{"compound": "orthorhombic Cd2SnO4", "space_group": "Pbam", "system": "Sn vacancy (V_Sn)", "method": "ML-r2SCAN with HSE06 band edges", "remark": "further charges may be stable", "(+1/0) level relative to the valence band maximum [eV]": 1.16}
{"compound": "monoclinic MgCdO2", "space_group": "Cm", "system": "N substituting for O (N_O)", "method": "ML-r2SCAN with HSE06 band edges", "remark": "further charges may be stable", "(+1/0) level relative to the valence band maximum [eV]": 0.83}
{"compound": "MgSiO3", "space_group": "R-3", "system": "Yb on Mg's site", "method": "ML-HSE", "remark": "further charges may be stable", "(+1/0) level relative to the valence band maximum [eV]": 4.71}
{"compound": "monoclinic CdAl2Se2S2", "space_group": "C2", "system": "S vacancy (V_S)", "method": "ML-HSE", "remark": "further charges may be stable", "(+1/0) level relative to the valence band maximum [eV]": 1.41}
{"compound": "rhombohedral MgZnSeS", "space_group": "R3m", "system": "Cr substituting for Mg (Cr_Mg)", "method": "ML-HSE", "remark": "further charges may be stable", "(+1/0) level relative to the valence band maximum [eV]": 0.61}
{"compound": "rhombohedral ZnScAsSe", "space_group": "R3m", "system": "Se-on-As antisite (Se_As)", "method": "ML-r2SCAN with HSE06 band edges", "remark": "further charges may be stable", "(+1/0) level relative to the valence band maximum [eV]": 1.41}
{"compound": "SrHf3Zr4Si3O21", "space_group": "I-4", "system": "interstitial O", "method": "ML-r²SCAN", "remark": "further charges may be stable", "(+1/0) level relative to the valence band maximum [eV]": 1.12}
{"compound": "MgHg2O2", "space_group": "R-3m", "system": "Mg vacancy", "method": "ML-r2SCAN with HSE06 band edges", "remark": "further charges may be stable", "(+1/0) level relative to the valence band maximum [eV]": 0.35}
{"compound": "monoclinic VBr2O6", "space_group": "C2/c", "system": "O self-interstitial (O_i)", "method": "ML-HSE", "remark": "further charges may be stable", "(+1/0) level relative to the valence band maximum [eV]": 1.05}
{"compound": "orthorhombic Ba3Y3Zn18Ga8Ag3Te31", "space_group": "Cmcm", "system": "Y-on-Ba antisite (Y_Ba)", "method": "ML-HSE", "remark": "further charges may be stable", "(+1/0) level relative to the valence band maximum [eV]": 1.01}
{"compound": "cubic Al9GaSb4AsP5", "space_group": "P-43m", "system": "Ni substituting for Al (Ni_Al)", "method": "ML-HSE", "remark": "further charges may be stable", "(+1/0) level relative to the valence band maximum [eV]": 0.01}
{"compound": "ordoñezite (ZnSb2O6)", "system": "Cl substituting for O (Cl_O)", "method": "ML-r2SCAN with HSE06 band edges", "remark": "further charges may be stable", "(+1/0) level relative to the valence band maximum [eV]": 2.75}
{"compound": "YSc2N3", "space_group": "P-3m1", "system": "Si on N's site", "method": "ML-HSE", "remark": "further charges may be stable", "(+1/0) level relative to the valence band maximum [eV]": 0.63}
{"compound": "TlPN2", "space_group": "I-42d", "system": "interstitial N", "method": "ML-r2SCAN with HSE06 band edges", "remark": "further charges may be stable", "(+1/0) level relative to the valence band maximum [eV]": 0.87}
{"compound": "monoclinic CuHgGaS3", "space_group": "Cm", "system": "Hg-on-Cu antisite (Hg_Cu)", "method": "ML-r2SCAN with HSE06 band edges", "remark": "further charges may be stable", "(+1/0) level relative to the valence band maximum [eV]": 0.94}
{"compound": "monoclinic Sr6Y2Ga4O15", "space_group": "C2", "system": "vanadium substituting for Y", "method": "ML-HSE", "remark": "further charges may be stable", "(+1/0) level relative to the valence band maximum [eV]": 2.56}
{"compound": "rhombohedral As2Te2Se", "space_group": "R-3m", "system": "Se vacancy (V_Se)", "method": "ML-HSE", "remark": "further charges may be stable", "(+1/0) level relative to the valence band maximum [eV]": 0.55}
{"compound": "monoclinic HfO2", "space_group": "P21/c", "system": "Nb substituting for Hf (Nb_Hf)", "method": "ML-HSE", "remark": "further charges may be stable", "(+1/0) level relative to the valence band maximum [eV]": 3.60}
{"compound": "monoclinic K6Si2O7", "space_group": "P21/c", "system": "Ba substituting for K (Ba_K)", "method": "ML-HSE", "remark": "further charges may be stable", "(+1/0) level relative to the valence band maximum [eV]": 5.12}
{"compound": "Cu2CdGeSe4", "space_group": "I-42m", "system": "Br on Se's site", "method": "ML-HSE", "remark": "further charges may be stable", "(+1/0) level relative to the valence band maximum [eV]": 0.84}
{"compound": "B2O2S", "space_group": "P21/m", "system": "Sb on S's site", "method": "ML-DD-RSH-CAM", "remark": "further charges may be stable", "(+1/0) level relative to the valence band maximum [eV]": 2.26}
{"compound": "SrCu2O2", "space_group": "I41/amd", "system": "Cl on O's site", "method": "ML-HSE", "remark": "further charges may be stable", "(+1/0) level relative to the valence band maximum [eV]": 2.14}
{"compound": "tetragonal ZnSnSb2", "space_group": "I-42d", "system": "Sb-on-Sn antisite (Sb_Sn)", "method": "ML-r2SCAN+rVV10 with HSE06 band edges", "remark": "further charges may be stable", "(+1/0) level relative to the valence band maximum [eV]": 0.46}
{"compound": "triclinic CuP10", "space_group": "P-1", "system": "O substituting for P (O_P)", "method": "ML-HSE", "remark": "further charges may be stable", "(+1/0) level relative to the valence band maximum [eV]": 0.94}